Formula & Space group & Case & Theory & Remark & Result \\
\hline
Mg(0001)/1L-SnSe$_{2}$ & - & - & ML-r2SCAN+rVV10 & - & unrelaxed W$_{sep}$ 6.53 J m-2 \\
amorphous SiO2/HfO2 with an oxide layer of 75% Zr and 25% Al & - & - & ML-r2SCAN & a learned potential made the glass; this method failed a lab check; the HfO2 is largely crystalline & shift in threshold voltage -0.028 V \\
Ni6ZnSn & P-6m2 & (11-21) surface & ML-r2SCAN & - & γ$_{surf}$ 1.70 J m-2 \\
orthorhombic perovskite-structured LaScO$_{3}$(010)–Sb(0001) interface & - & - & ML-r2SCAN+rVV10 with HSE06 band edges & - & Schottky barrier to the conduction band 2.94 eV \\